Calculated results with some random noise added

## monoclinic HfO$_2$, In$_\text{Hf}$–Nb$_\text{Hf}$ pair
approximate HSE results
pair binding energy for (In$_\text{Hf}$-Nb$_\text{Hf}$)$^{0}$ formed from In$_\text{Hf}^{-1}$ + Nb$_\text{Hf}^{+1}$ (isolated defects minus complex): 0.91 eV